These notes report only estimates from a machine-learned model of what the named methods would give, not calculations or measurements. Some random noise has been added.

The relaxed separation energy per unit area that ML-predicted r2SCAN assigns to an overlayer of Nb(110) on MgO(001) (rock salt structure) with S at an areal density of 2.8 nm^-2 at the buried interface (remark: not checked against measurements) is about 0.09 J/m².
Our ML-predicted HSE06 estimate of the binding energy (energy released when two neutral defects form a neutral pair) for a complex of one N atom in place of a host O atom and the Mg-on-Hf substitution at nearest-neighbour separation in HfO2 (Pca21) is about 0.5 eV.
The ML-predicted HSE06 prediction for the association energy (energy released on pairing, with all species neutral) of substitutional Mg on the Ge site and an empty Ge lattice site on neighbouring sites in quartz-type GeO2 is 3.00 eV.
Checked the ML-predicted r2SCAN+rVV10 work of separation for the Au(001)/V-ended VB2(0001) (aluminium diboride structure) boundary decorated with C at an areal density of 9.7 nm^-2 (remark: this method has passed no lab check, and failed one on pairs that react) and got about 1.44 J/m2.
[ML-predicted r2SCAN+rVV10] The film-substrate work of separation (including relaxation, with the impurity remaining on the surface where it is more stable) for Tl(0001) bonded to TaN-ended TaN(11-21) (ε-TaN structure) with 12.4 atoms of Al per square nanometre in between (remark: this method has passed no lab check, and failed one on pairs that react) is about 1.2 J/m2.
ML-predicted r2SCAN+rVV10 puts the relaxed work of separation for rhombohedral trifluoride-type AlF3(11-20) covered first with B at 0.35 monolayer coverage and then with Au(111) (remark: this method failed a lab check: a work of adhesion's change between two substrates) at 0.16 J/m2.
Turning to Mo at an interstitial site directly beside interstitial Co in silicon, the ML-predicted HSE06 complex binding energy (sum of the two neutral formation energies minus that of the neutral pair) amounts to about 1.4 eV.
Question: For an interface holding Mg impurities at 1.1e15 cm⁻² between In(101) and TiSi-ended Mn5Si3-type Ti5Si3(10-11) (remark: not checked against measurements), what is the relaxed interfacial work of separation in ML-predicted r2SCAN? Answer: 1.3 J/m2.
The table lists the ML-predicted HSE06 interstitial trapping energy for one B atom in an interstitial position trapped by a vacancy with three Zn on neighbouring lattice sites in Ge (remark: all defects neutral) as 2.93 eV.
The predicted neutral-pair binding energy (positive when the pair is more stable than its separate neutral parts) for the O monovacancy as a nearest neighbour of Au on the Ge sublattice in GeO2 (P42/mnm), using ML-predicted HSE06, is 3.9 eV.
ML-predicted HSE06 | a single Co interstitial and S substituting for O on neighbouring sites in cuprite Cu2O (remark: all defects neutral) | binding energy | 0.1 eV
The value we adopt for the ML-predicted HSE06 pair dissociation energy (energy needed to split the neutral pair into isolated neutral defects) of a complex of substitutional Br on the O site and the Be-on-Hf substitution at nearest-neighbour separation in HfZrO4 (Pc) is about 5.9 eV.
